Surrogate-model predictions for real and hypothetical materials:

Compound  Symmetry  Case  Functional  Remark  Result
hafnium sulfide HfS2  No. 227  P_S, in the growth that favours it most  ML-r2SCAN with HSE06 band edges  further charges may be stable  defect formation energy E^f for a mid-gap Fermi level 1.53 eV
ZnNi2P2O8(011) surface  No. 7  from the bulk band edges  ML-r2SCAN+U  -  ionisation energy 7.75 eV
strontium tantalum oxide Sr5Ta4O15  No. 165  strontium vacancy hopping, ion charge: 2, path: the easiest  ML-r2SCAN on a learned potential's paths  -  activation barrier for hopping 0.69 eV
K3NbAlGa29Ni6  Cmmm  -  ML-DFT-PBEsol  -  compression modulus 64 GPa
intermetallic PtCa40Au15  No. 1  -  ML-DFT-r2SCAN  -  predicted bandgap 0.00 eV
bilayer Cr2Te5  -  -  ML-r2SCAN+rVV10  this method failed a lab check  energy per unit area required to separate the layers 0.463 J/m^2
Mg3Si9Al2  Immm  -  ML-DFT-r2SCAN  -  predicted bandgap 0.00 eV
Zn (0001)/LiYF4 (101)  -  -  ML-r2SCAN+rVV10  this method failed a lab check  reversible work per unit area to separate the interface into two free surfaces 0.31 J/m^2